These notes report only estimates from a machine-learned model of what the named methods would give, not calculations or measurements. Some random noise has been added.

Question: For Zn at a site normally held by Si placed at the TaPt2-on-Si(100) interface (remark: an idealized interface), what is the segregation energy in ML-DFT (r2SCAN)? Answer: -2.0 eV.
Density functional theory with ML-DFT (r2SCAN) puts the dopant segregation energy (best interface site relative to the semiconductor interior, negative if the interface is preferred) for the Ti2Cu3 (relaxed from COD 1525232)/Si(100) interface with Ru at an interstitial site (remark: an idealized interface) at -2.9 eV.
The entry for the H interstitial at the interface of Si(100) with an overlayer of BaGe6 (remark: an idealized interface) records the ML-DFT (r2SCAN) segregation energy per atom (most stable interface position minus a position inside the semiconductor) as about -1.5 eV.
In this work, the bulk-to-interface transfer energy (dopant energy at the best interface site minus that in the semiconductor) for the W_i defect at the boundary between Si(100) and a film of amorphous ScTaO4 (remark: an idealized interface; a learned potential made the glass) at the ML-DFT (r2SCAN) level is about 0.2 eV.
Question: For the Be-on-Si substitution at an interface site in the ErZn12/SiGe(110) stack (remark: an idealized interface), what is the energy of segregation (dopant at the optimal interface site minus dopant in the semiconductor) in ML-DFT (r2SCAN)? Answer: -0.9 eV.
Applied to As at a site normally held by Si at the buried interface of W5Si3-covered Si(111) (remark: an idealized interface), ML-DFT (r2SCAN) gives the interface segregation energy as -0.8 eV.
In the case of VPt2 on Si(110) with S on the Si sublattice at the interface (remark: an idealized interface), the interface segregation energy (referenced to the dopant inside the semiconductor, negative if the best interface site attracts it) from ML-DFT (r2SCAN) is -3.0 eV.
